Output of a DFT surrogate for real and hypothetical materials (not first-principles results)

ML-r2SCAN meta-GGA run on CsV4NiP2O15 [P21/c], (001) surface finished: estimated gap at face = 0.9 eV
ML-r2SCAN+U run on Fe2Ag2AsPO12 [P21212], at 300 K finished: lattice thermal conductivity in 100 nm grains = 1.8 W/(m K)